Predictions of a model fitted to DFT for possibly hypothetical materials (not first-principles results)

When In4HgTe4 (space group #38) is calculated with ML-r2SCAN+rVV10, the modulus of hydrostatic compression is 25 GPa.
We ran ML-r2SCAN+rVV10 on SiAs4Se8 (space group F-43m) and found that its modulus of hydrostatic compression is 44 GPa.
We ran ML-r2SCAN+rVV10 on VF5 (space group P212121) and found that its modulus of hydrostatic compression is 15 GPa.
We ran ML-DFT-r2SCAN on CrCu3P4 (space group #8) and found that its modulus of hydrostatic compression is 111 GPa.
When Mg3AlZn2Co2Pb (space group #12) is calculated with ML-DFT-r2SCAN, the modulus of hydrostatic compression is 67 GPa.
When YMo5 (space group #191) is calculated with ML-DFT-r2SCAN, the modulus of hydrostatic compression is 195 GPa.
When CoPt2 (space group #194) is calculated with ML-DFT-r2SCAN, the modulus of hydrostatic compression is 231 GPa.
When Pd2PtGe4 (space group C2/m) is calculated with ML-DFT-r2SCAN, the modulus of hydrostatic compression is 124 GPa.
We ran ML-DFT-r2SCAN on DyGeF7 (space group #185) and found that its modulus of hydrostatic compression is 69 GPa.
When TcGa2Si (space group #86) is calculated with ML-DFT-r2SCAN, the modulus of hydrostatic compression is 141 GPa.
When potassium hexahydroxostannate(IV) (space group #147) is calculated with ML-r2SCAN+rVV10, the modulus of hydrostatic compression is 32 GPa.
When LaRu4As12 (space group #204) is calculated with ML-DFT-r2SCAN, the modulus of hydrostatic compression is 140 GPa.